an ML model of a learned potential predicts that a-Se0.62Sb0.21As0.09Ge0.08 has a density (d) of 4.67 g/cm^3.

an ML model of a learned potential predicts that amorphous Sb13Sn20Ge59Se8 has a density (d) of 5.29 g/cm^3.

an ML model of a learned potential gives amorphous As18Ga27Si12Se36Te7 a density (d) of 4.37 g/cm^3.

an ML model of a learned potential gives amorphous Sb70Y21Al9 oxynitride with 34% N a density (d) of 5.14 g/cm^3.

an ML model of a learned potential gives a-Al0.46Y0.29Si0.25O1.63 a density (d) of 3.49 g/cm^3.

an ML model of a learned potential gives amorphous silicon scandium oxynitride (Si0.74Sc0.26O1.503N0.245) a density (d) of 2.67 g/cm^3.

an ML model of a learned potential gives amorphous As24Ge14Sb12Te42Se8 a density (d) of 5.28 g/cm^3.

an ML model of a learned potential predicts that amorphous Si53La27Ta20 oxynitride with 25% N has a density (d) of 4.96 g/cm^3.

an ML model of a learned potential gives amorphous magnesium silicon yttrium oxynitride (Mg0.48Si0.4Y0.12O1.117N0.229) a density (d) of 3.17 g/cm^3.

an ML model of a learned potential predicts that a-Se0.73Sb0.27 has a density (d) of 5.01 g/cm^3.

an ML model of a learned potential predicts that a-As0.55S0.33Ga0.12 has a density (d) of 3.91 g/cm^3.

an ML model of a learned potential predicts that a-Ge0.34Te0.31Si0.23S0.08Sb0.04 has a density (d) of 4.48 g/cm^3.

an ML model of a learned potential predicts that a-S0.36Ge0.33Te0.31 has a density (d) of 4.04 g/cm^3.

an ML model of a learned potential gives amorphous Si40Sb19Ge8Te9Se24 a density (d) of 4.28 g/cm^3.

an ML model of a learned potential predicts that a-S0.4As0.39Sb0.08Ge0.07Te0.06 has a density (d) of 3.76 g/cm^3.

an ML model of a learned potential predicts that amorphous germanium yttrium oxynitride (Ge0.62Y0.38O1.652N0.105) has a density (d) of 4.34 g/cm^3.

an ML model of a learned potential predicts that a-Te0.71Ga0.18Se0.11 has a density (d) of 5.41 g/cm^3.

an ML model of a learned potential predicts that a-Se0.66Te0.34 has a density (d) of 4.80 g/cm^3.

an ML model of a learned potential gives amorphous Si81Al19 oxide a density (d) of 2.25 g/cm^3.

an ML model of a learned potential gives amorphous Ta81V19 oxynitride with 29% N a density (d) of 6.09 g/cm^3.

an ML model of a learned potential predicts that amorphous silicon magnesium oxynitride (Si0.61Mg0.39O0.908N0.468) has a density (d) of 2.74 g/cm^3.

an ML model of a learned potential gives amorphous aluminum silicon oxynitride (Al0.51Si0.49O1.042N0.468) a density (d) of 2.78 g/cm^3.

an ML model of a learned potential predicts that a-As0.69Te0.24Se0.07 has a density (d) of 4.94 g/cm^3.

an ML model of a learned potential gives a-Si0.86Ti0.07Y0.07Ox a density (d) of 2.37 g/cm^3.